Machine-learning estimates, not calculations

With ML-predicted HSE06, we obtain for a complex of an extra Cr atom between lattice sites and the N interstitial at nearest-neighbour separation in baddeleyite-type HfO2 a fixed-charge binding energy (q = +5) of -0.96 eV.
With ML-estimated r2SCAN, we obtain for the In interstitial with charge +3 in zircon, ZrSiO4 a long-range migration barrier of 0.42 eV.
With estimated r2SCAN, we obtain for B(i) in charge state +3 in Cu2O (Pn-3m) (cuprite) a migration energy of 0.98 eV.
Calculations on Mo interstitial [+3] in SiC (4H) with estimated r2SCAN yield a migration barrier of 2.92 eV.
With ML-predicted HSE06, we obtain for zinc at an aluminum site beside arsenic in place of one nitrogen atom in wurtzite AlN (remark: shallow levels aren't counted) a thermodynamic +4/+3 level above the valence band of 0.41 eV.
Calculations on the nearest-neighbour pair of I at a site normally held by N and one Mg atom in place of a host B atom in bulk hexagonal BN with estimated HSE06 yield a charge-conserving binding energy for I_N(+2) + Mg_B(-1) → I_N–Mg_B(+1) of 3.52 eV.
Calculations on substitutional S on the As sublattice next to Sc replacing a Ga atom in zinc-blende GaAs with ML-HSE06 yield a binding energy of the neutral pair of 0.28 eV.
With surrogate r2SCAN, we obtain for interstitial Fe in the +3 charge state in Si (diamond-cubic) a migration barrier of 0.9 eV.
Calculations on migration of interstitial La in SiGe (F-43m) (ordered zinc-blende, charge +1) with surrogate r2SCAN yield a migration barrier of 1.69 eV.
Calculations on a complex of Li replacing a Ti atom and interstitial Na in anatase (TiO2) with ML-estimated HSE06 (remark: shallow levels aren't counted) yield a position of the +1/0 level above the VBM of 1.19 eV.
Calculations on Mo_Ga with a neighbouring V_Ga in charge state -2 in GaN (wurtzite) with ML-estimated r2SCAN yield an activation energy for migration of 2.57 eV.
Calculations on a Te_O substitution beside Se substituting for O in α-Al2O3 (R-3c) with surrogate HSE06 (remark: shallow levels aren't counted) yield a transition level below conduction band (+3/+2) of 6.94 eV.
With ML-HSE06, we obtain for substitutional B on the W site as a nearest neighbour of Ta occupying one W site in 2H-WS2 a binding energy for E_F pinned at the valence band's top of 0.39 eV.
Calculations on P at a site normally held by Ga paired with one C atom in place of a host O atom at nearest-neighbour distance in monoclinic Ga2O3 with ML-predicted HSE06 yield a binding energy (positive if they attract) (C_O(0) + P_Ga(+2) → C_O–P_Ga(+2)) of 0.8 eV.
With ML-r2SCAN, we obtain for the Na_Ni-V_Ni pair in orthorhombic NiSi a long-range migration barrier of 2.48 eV.
Calculations on the nearest-neighbour pair of the O monovacancy and a single F interstitial in wurtzite ZnO (P63mc) with estimated HSE06 (remark: shallow levels aren't counted) yield a +1/-1 thermodynamic level (from VBM) of 2.29 eV.
With estimated HSE06, we obtain for the Lu_Hf-Zn_Si complex in HfSiO4 (I41/amd) (remark: shallow levels aren't counted) a 0/-1 level relative to the VBM of 0.85 eV.
With ML-estimated HSE06, we obtain for a nearest-neighbor pair of a vacant Si site and I on the N site in beta-Si3N4 a pair binding energy for a Fermi level at mid-gap of 6.2 eV.
With ML-HSE06, we obtain for the V_Zr defect next to Be on the Zr sublattice in monoclinic ZrO2 (P21/c) a binding energy (positive if they attract) (Fermi level at mid-gap) of -0.62 eV.
With ML-predicted HSE06, we obtain for one Sr atom in place of a host Ge atom adjacent to the Cr interstitial in germanium (remark: shallow levels aren't counted) an energy of the +1/0 transition above the valence band top of 0.21 eV.
Calculations on a complex of iron substituting for carbon and scandium in place of one carbon atom in C (Fd-3m) with estimated HSE06 (remark: shallow levels aren't counted) yield a CBM-referenced depth of ε(-1/-2) of 0.21 eV.
Calculations on the interstitial Ag atom, q = 0 in BAs (F-43m) (zinc-blende) with estimated r2SCAN yield an activation energy for migration of 1.07 eV.
Calculations on nitrogen replacing a sulfur atom next to a V_Mo vacancy in molybdenite (MoS2) (P63/mmc) with ML-predicted HSE06 (remark: shallow levels aren't counted) yield a 0/-1 ionization level above the VBM of 0.16 eV.
With ML-HSE06, we obtain for the S_O-S_O complex in bixbyite In2O3 (remark: shallow levels aren't counted) a +2/0 level, VBM-referenced of 1.95 eV.
Calculations on vacancy-mediated Te diffusion in TaN (P-6m2) (WC-type, on Ta's site, paired with a vacancy of Ta) with ML-predicted r2SCAN yield a migration enthalpy of 3.86 eV.
Calculations on strontium replacing a germanium atom paired with a Na_i interstitial in α-quartz GeO2 (P3121) with ML-predicted HSE06 (remark: shallow levels aren't counted) yield a thermodynamic charge transition level (0/-1) from the valence band of 2.07 eV.
With ML-estimated HSE06, we obtain for a complex of chlorine replacing a selenium atom and scandium replacing a tungsten atom in 2H-WSe2 a neutral complex dissociation energy of 2.23 eV.
With ML-predicted r2SCAN, we obtain for the Zr interstitial, q = +4 in Sc2O3 (Ia-3) (bixbyite) a rate-limiting migration barrier of 2.29 eV.
With ML-HSE06, we obtain for C on the N site paired with a Cu interstitial in Si2N2O (Cmc21) a fixed-charge binding energy for C_N(-1) + Cu_i(-1) → C_N–Cu_i(-2) of -0.23 eV.
With estimated HSE06, we obtain for a vacancy on the In sublattice adjacent to interstitial O in InGaZnO4 (P2/m) (an ordered alloy) (remark: shallow levels aren't counted) a transition level above valence band (+2/+1) of 0.43 eV.
Calculations on Be on Y's site next to In on Y's site in bixbyite Y2O3 with ML-HSE06 (remark: shallow levels aren't counted) yield a +1/0 level relative to the VBM of 1.13 eV.
With surrogate HSE06, we obtain for substitutional Mo on the Ga site and Mg on the Ga sublattice on neighbouring sites in zinc-blende GaP (remark: shallow levels aren't counted) a thermodynamic charge transition level (0/-1) from the valence band of 1.48 eV.